Estimates, from a fitted model

Table. ML-estimated Poisson's ratio ν.
NP [P-43n] is 0.21
Ti0.98Hf0.02C0.33N0.58 is 0.20
NbC0.3856Ir0.5784 is 0.29
LaSn4Pt6 is 0.35
EuCo1.53Ni0.47As2 is 0.26
NNbSiTi is 0.24
C3Cs9ZnCl2 is 0.31
Cu3RhO4 [I-42m] is 0.40
Mo6GaSiC4 is 0.30
FePdNi is 0.33
BaFe2La2O7 is 0.29
CuH6C2 is 0.29
Hf3Nb2C3N2 is 0.21
MnV2 is 0.33
Ca2Tb2Nd4Ga4O17 is 0.29
Sr3Ta2ZnO9 is 0.32
SiC1.017Al0.0145Pd0.0004 is 0.17
Ti6AlSiSn4 is 0.25
Ti2NdS is 0.28
Zr2.31Ni2Sn0.69 is 0.32
Zr10H9N2Cl3 is 0.28
Zr6Sn5Ge2C3 is 0.27
CeFe5.8Co0.2Al6 is 0.25
Ba3DyCu6As7 is 0.27